{"formula": "C2H2N10Rb2", "sg": "R32", "xc": "ML-r2SCAN+rVV10", "effective mass (holes) [m0]": 14.8}
{"formula": "Mo8P5–In2AsP(110) interface", "xc": "ML-r2SCAN with HSE06 band edges", "remark": "this method failed a lab check", "n-type barrier height [eV]": -0.08}